Estimates, from a fitted model

ML-estimated fundamental gap [eV]:
Pr$_{0.7}$Nd$_{0.3}$Br$_3$ = 4.45
NdK$_3$As$_2$Se$_8$ = 1.69
BaTi4Cu3O12 = 1.77
BaLi$_4$La$_2$O$_6$ = 5.06
AlI3Br6 = 1.90
La$_{1.63}$Ti$_{0.37}$O$_{2.28}$N$_{0.66}$ = 2.24
Al2GdO4Br = 5.75
Rb$_{1.95}$Cs$_{0.05}$SiS$_3$ [Cc] = 3.67